At the ML-r2SCAN with spin–orbit coupling level, monoclinic K3AlO3 (C2/m) shows a conduction band spin-splitting energy of 0.0 meV.